# ML estimates (not calculations)

Within ML-r2SCAN+rVV10 with HSE06 band edges, Fm-3m Ag(111) on Pbam PbZrO3(100) (remark: this method failed a lab check) is found to have a Schottky barrier height for electrons of 2.04 eV.
Within ML-r2SCAN+rVV10 with HSE06 band edges, Fm-3m ZrN(100)/Fm-3m CaSe(100), coincidence cell 2 (remark: this method failed a lab check) is found to have a Schottky barrier height for electrons of 0.17 eV.
Within ML-r2SCAN+rVV10 with HSE06 band edges, Fm-3m Pd(100) on R-3m NaYS2(0001), fit 4 (remark: this method failed a lab check) is found to have a Schottky barrier height for electrons of 1.71 eV.
Within ML-r2SCAN+rVV10 with HSE06 band edges, P-3m1 Ti2O(01-11)/R-3m CuRhO2(10-14) (remark: this method failed a lab check) is found to have a Schottky barrier height for electrons of 1.22 eV.